Surrogate-model predictions for real and hypothetical materials (not simulated directly).

Formula; Symmetry; Theory; Workfunction [eV]
(010) Pd2Y4C surface; Cmmm; ML-r²SCAN; 3.14
(101) LaCa surface; I4/mmm; ML-r2SCAN+rVV10; 2.94